Estimates from a network trained on simulations (not first-principles results):

Crystal & Symmetry & Theory & Remark & Result \\
\hline
Ag4Hf7NTc8 & P4/mbm, #127 & ML-r²SCAN & - & min. plasma freq. 2.0 eV \\
CoSi3 glass (ρ = 2.821 g/cm³) & - & ML-r2SCAN with HSE06's shift & a learned potential made the glass; this method failed a lab check & refractive index (633 nm) 3.5 \\
FeHfPbZr & F-43m, #216 & ML-r²SCAN & - & magnetic transition temperature from mean-field theory (MFT) 580 K \\
S5H3N3O2 & P21/c & ML-r2SCAN+rVV10 shifted to the HSE06 gap & - & V-number 14 \\